According to ML-r2SCAN+U+rVV10, TaCl2 (P-3m1) (at 300 K) has an isotopically pure κ$_{ph}$ of 15.7 W/m·K. According to ML-hybrid DFT (HSE06), amorphous Sc42Y23Si22Mg13 oxide (remark: a learned potential made the glass) has an estimated electronic gap counting tail states of 5.34 eV.